Machine-learning estimates, not calculations

crystal, case, theory, binding energy at E_F = the host's own trapped hole's level [eV]
β-Ga2O3, "extra, interstitial O atom beside a Zn_Ga substitution", ML-HSE06, 0.43